(Ho,Sn)Ox-inserted amorphous SiO2/HfO2 (inserted cations: 75% Ho, 25% Sn) by ML-r²SCAN (remark: a learned potential made the glass; this method failed a lab check; the HfO2 is largely crystalline) => threshold voltage shift -0.283 V
γ-Li3PO4(100)/tetragonal lanthanum copper oxyselenide (100) by ML-r2SCAN+rVV10 with HSE06 band edges => VBO (Li3PO4 relative to LaCuOSe) -3.49 eV
Sr2Sn (Pnma), interstitial Sn, in the growth that favours it most by ML-r2SCAN with HSE06 band edges (remark: further charges may be stable) => formation energy with the Fermi level at midgap 1.86 eV
orthorhombic yttrium orthoaluminate (001)/tetragonal copper aluminum disulfide (110) by ML-r2SCAN+rVV10 with HSE06 band edges => VBO (YAlO3 relative to CuAlS2) -2.68 eV
tetragonal Sn2Ni3Zr2 (I4mm) by ML-r²SCAN => plasma frequency ωp 2.47 eV
rhombohedral CH3OH3F (R3m) by ML-HSE06 => predicted bandgap 8.31 eV
amorphous TiNbSiOx (Ti:Nb:Si = 78:17:5) by ML-r²SCAN (remark: a learned potential made the glass) => static relative permittivity εr 28.1
Tl2BeSiTe4 (Pmn21) by ML-HSE06+D3 => predicted bandgap 0.84 eV
orthorhombic AlBaH5 (P212121) by ML-r²SCAN => effective mass (holes) 1.20 mₑ
Tb3ZrN4 (R-3m) by ML-r²SCAN => bulk modulus B0 194 GPa
NaAgBa2B2S6 (P21/c), temperature: 300 by ML-r²SCAN => κL (avg., isotopically pure, 300 K, r2SCAN-BTE) 0.45 W m⁻¹ K⁻¹
Mg8Pd2Sn (Imm2) by ML-r²SCAN => bulk modulus B0 57 GPa